Estimates, from a fitted model

# ML-estimated formation enthalpy [eV/atom]; ML-estimated volume per atom [Å³ per atom]; ML-estimated linear thermal expansivity [10⁻⁶/K]; ML-estimated isotropic shear modulus [GPa]; ML-estimated polycrystalline bulk modulus [GPa]
NbAl3Cs4O9 = -2.83 18.02 15.2 29 59
NSi = -1.19 12.03 6.4 78 90
CoCl3 = -0.87 21.5 24.2 14 23
La2CsCl7 = -2.72 29.6 27.1 13 28
H9GaN3Cl3 = -0.69 11.84 27.7 10 18
CsAgS = -0.83 31.8 29.1 7.8 17
HgSnCsF4 = -2.33 21.4 26.7 10 19
Ca2La6Zr3O17 = -3.75 14.59 9.6 71 140
Cs2Mg2O3 = -2.28 18.80 18.5 24 51
Al2Se7 = -0.61 26.6 19.3 10 16
Ni0.481Fe2.3632Ca0.1508O4 = -1.73 10.20 9.5 71 200
RhMnSm3S7 (space group P63, #173) = -1.75 20.6 11.3 37 77
HBrO3 = -0.25 12.95 46.3 11 17
Fe5Na3K4F22 = -2.81 14.29 19.7 21 40
Co2O3 = -1.27 8.95 8.1 110 240
V2Mn = -0.14 12.95 8.7 76 190
Ag2NaNdCl6 = -1.74 24.6 27.7 10 28
SiFe2Au = -0.12 13.16 13.3 52 180
RbY2Se2 = -1.72 28.9 18.6 23 46
IrCd2O4 = -1.14 12.45 7.8 44 170
DyO2 = -3.36 12.64 9.7 74 180
LiF2 = -1.97 9.82 28.5 19 34
Li2Ti = 0.06 19.12 25.4 12 28
K4Na3Si2N3O15 = -1.66 13.65 29.7 19 36
AlLi4S2NO8 = -2.13 10.91 20.4 32 54
AgSiON = -1.31 12.85 6.3 48 100
Fe3BiBr2O5 = -1.40 17.51 11.4 23 46
Cl2O5 (space group P21/c) = -0.03 15.82 45.1 7.2 11
Al2F = -1.58 14.40 16.1 40 74
Nb2Mn4S9 = -1.07 19.04 13.7 33 62
ZrH4 = -0.33 7.82 12.6 51 80
ReK5Te6 = -0.77 37.6 32.3 6.9 14